Surrogate-model predictions

ML-r2SCAN run on Sr₂Au₃Sn(111) surface (space group Fmmm, #69) finished: ΔE_CO* (r2SCAN) = -0.67 eV
ML-r2SCAN run on Sc2Y3Hg2C4 (space group P-3m1), (0001) surface finished: ΔE_H₂O* (r2SCAN) = -0.50 eV